Output of a DFT surrogate for real and hypothetical materials

HfBe2C2 in #164
functional: ML-DFT-r2SCAN
permittivity at 633 nm (ε2): 13

LaAl4Si3 in P-3
functional: ML-DFT-r2SCAN
permittivity at 633 nm (ε2): 24

Ca2Fe3RuGe4 in P1
functional: ML-DFT-r2SCAN
permittivity at 633 nm (ε2): 18

Pr6Co5Si6IrRh15 in C2/m
functional: ML-DFT-r2SCAN
permittivity at 633 nm (ε2): 24

GeAl in #123
functional: ML-DFT-r2SCAN
permittivity at 633 nm (ε2): 15

Sr2Ga2Si in C2/m
functional: ML-DFT-r2SCAN
permittivity at 633 nm (ε2): 15

Sr2Pt4AgGa3 in #115
functional: ML-DFT-r2SCAN
permittivity at 633 nm (ε2): 14

Ni6TlSb in #123
functional: ML-DFT-r2SCAN
permittivity at 633 nm (ε2): 18

CaZr5GaPt3 in #7
functional: ML-DFT-r2SCAN
permittivity at 633 nm (ε2): 19

Ni6InZn5 in Immm
functional: ML-DFT-r2SCAN
permittivity at 633 nm (ε2): 13

ZnPdPtCu in #119
functional: ML-DFT-r2SCAN
permittivity at 633 nm (ε2): 19

Y14Nb8Ge28Mo5Pt21 in #44
functional: ML-DFT-r2SCAN
permittivity at 633 nm (ε2): 21

VMnZrRu in P3m1
functional: ML-DFT-r2SCAN
permittivity at 633 nm (ε2): 29

Ba4SnP in #123
functional: ML-r2SCAN+rVV10
permittivity at 633 nm (ε2): 7

Ti2Pt3Si in P63/mmc
functional: ML-DFT-r2SCAN
permittivity at 633 nm (ε2): 26

K2Zr3Cu4Te8 in #5
functional: ML-DFT-r2SCAN
permittivity at 633 nm (ε2): 7

Ru2NbIr9 in #123
functional: ML-DFT-r2SCAN
permittivity at 633 nm (ε2): 42

Pd2IrPt3Ge4 in #115
functional: ML-DFT-r2SCAN
permittivity at 633 nm (ε2): 22

Zr4AgAu3 in Pm-3m
functional: ML-DFT-r2SCAN
permittivity at 633 nm (ε2): 9

La11Cu4Si6 in Cm
functional: ML-DFT-r2SCAN
permittivity at 633 nm (ε2): 20

Zr4FeGe in #124
functional: ML-DFT-r2SCAN
permittivity at 633 nm (ε2): 20

VGe6Zr2 in #69
functional: ML-DFT-r2SCAN
permittivity at 633 nm (ε2): 31

Li5Zn2Pt2 in #189
functional: ML-DFT-r2SCAN
permittivity at 633 nm (ε2): 14

Sr2ScRh4Cu3 in P-4m2
functional: ML-DFT-r2SCAN
permittivity at 633 nm (ε2): 19